Within an ML model of a dielectric-dependent hybrid+SOC, the β-AlIn<sub>0.25</sub>Ga<sub>0.75</sub>O<sub>3</sub>–β-(In<sub>0.25</sub>Ga<sub>0.75</sub>)<sub>2</sub>O<sub>3</sub> heterointerface, (001) orientation, at the in-plane lattice constant of β-Al<sub>0.5</sub>Ga<sub>1.5</sub>O<sub>3</sub> (remark: this method failed a lab check) is found to have a valence band offset E<sub>v</sub>(β-AlIn<sub>0.25</sub>Ga<sub>0.75</sub>O<sub>3</sub>) − E<sub>v</sub>(β-In<sub>0.5</sub>Ga<sub>1.5</sub>O<sub>3</sub>) of -0.3 eV.
Within ML-r2SCAN, RuBa<sub>2</sub>O<sub>4</sub> (I4/mmm) is found to have a bulk modulus B of 125 GPa.
Within ML-r2SCAN, the (010) surface of VRh2 (Pnma) is found to have a F adsorption energy (r2SCAN) of -1.6 eV.
DyBeLa<sub>3</sub>S<sub>7</sub> (P6<sub>3</sub>) was studied in ML-r2SCAN (remark: without LO-TO splitting), where its ω<sub>max</sub>(Γ) equals 501 1/cm.
the AuSn/O-terminated diamond(111) contact was studied in ML-r2SCAN, where its interfacial energy per unit area (γ<sub>int</sub>) equals -1.9 J/m2.
Within ML-r2SCAN with HSE06 band edges, the ZrNi<sub>3</sub>/3C-SiC(001) contact (remark: this method failed a lab check) is found to have an n-type Schottky barrier of 0.6 eV.
the NaNbO<sub>3</sub>–PbHfO<sub>3</sub> heterointerface, (001) orientation, at the in-plane lattice constant of Ba<sub>0.5</sub>Sr<sub>0.5</sub>HfO<sub>3</sub> was studied in an ML model of a dielectric-dependent hybrid+SOC (remark: this method failed a lab check), where its valence band offset E<sub>v</sub>(NaNbO<sub>3</sub>) − E<sub>v</sub>(PbHfO<sub>3</sub>) equals -0.4 eV.
Within ML-HSE06, Pu2UCu3Pb3S9 (P-1) is found to have an E<sub>form</sub> of -1.2 eV atom⁻¹.
Within ML-r2SCAN+rVV10, the (100) facet of SnMgLiKS<sub>4</sub> (I-4) is found to have an ionization potential of 6.5 eV.
A neutral Ni vacancy in NiPdF6 (R-3) (Ni-rich) was studied in ML-r2SCAN+U, where its E<sub>form</sub> equals 7.7 eV.
The (116) facet of CuRhSrSi<sub>2</sub> (I-4m2) was studied in ML-r2SCAN, where its surface energy γ equals 1.1 J/m2.
Within ML-HSE06, AuP<sub>3</sub> (Pmmn) is found to have an estimated bandgap of 0.0 eV.
the AlGaP (Al content 81.25%)–InAlAs (In content 18.75%) heterointerface, (001) orientation, at the in-plane lattice constant of AlAs<sub>0.36</sub>P<sub>0.64</sub> was studied in ML-HSE06+SOC (remark: this method failed a lab check), where its conduction band offset E<sub>c</sub>(In<sub>0.1875</sub>Al<sub>0.8125</sub>As) − E<sub>c</sub>(Al<sub>0.8125</sub>Ga<sub>0.1875</sub>P) equals 0.2 eV.
two-layer IrFeSe<sub>4</sub> was studied in ML-r2SCAN+rVV10 (remark: this method failed a lab check), where its work of adhesion (W<sub>ad</sub>) equals 0.52 J/m2.
Within ML-r2SCAN+rVV10 with HSE06 band edges, monolayer h-BN on Ca2N (remark: this method failed a lab check) is found to have an n-type Schottky barrier of 1.9 eV.
Mo<sub>7</sub>Sn (Im-3m) was studied in ML-PBEsol, where its estimated bandgap equals 0.0 eV.